Learned estimates of DFT results for known or invented materials (not calculations)

ErV2Ga4 in R-3c, (11-26)-oriented surface; ML-RPBE; oxygen adsorption energy calculated with the RPBE functional -1.74 eV
Tl5O8 in F-43m, (100)-oriented surface; ML-RPBE; hydrogen adsorption energy calculated with the RPBE functional -1.93 eV
Fe2NbAu in F-43m, (110)-oriented surface; ML-BEEF-vdW, on RPBE's structures; BEEF-vdW adsorption energy of CH3 0.34 eV
MnCr3As2 in Pm, (011)-oriented surface; an ML model of the study of adsorption in HSE06+D4 (starting from r2SCAN's structures); energy change on hydrogen adsorption using the HSE06 hybrid functional with Grimme's D4 dispersion -0.55 eV
SrRhMg in P21/c, (011)-oriented surface; ML-RPBE; oxygen adsorption energy calculated with the RPBE functional -1.28 eV
V2CrIn2Se3O16 in C2/c, (101)-oriented surface; an ML model of the study of adsorption in HSE06 (starting from r2SCAN+rVV10's structures); hydrogen adsorption energy calculated with the HSE06 hybrid functional -0.81 eV
FeAgAu in P4/nmm, (110)-oriented surface; ML-DFT (r2SCAN); r2SCAN-calculated adsorption energy E_ads for OH -0.40 eV
Zn2FeB2Pd10 in P63/mmc, (0001)-oriented surface; an ML model of the study of adsorption in HSE06 (starting from r2SCAN's structures); nitrogen adsorption energy calculated with the HSE06 hybrid functional 1.01 eV
CaLa2BiN in P4/mmm, (101) surface; ML-BEEF-vdW, on RPBE's structures; E_ads(S) from BEEF-vdW -3.19 eV
GdGa(BO3)2 in R-3, (10-14) surface; an ML model of the study of adsorption in HSE06 (starting from r2SCAN's structures); NH3 adsorption energy (HSE06) -1.13 eV
Cs4OsO4 in C2/m, (100) surface; ML-DFT (r2SCAN); r2SCAN-calculated adsorption energy E_ads for OOH 2.28 eV
Sr2Mg3S5 in Cmcm, (001)-oriented surface; ML-RPBE; hydrogen adsorption energy calculated with the RPBE functional 1.55 eV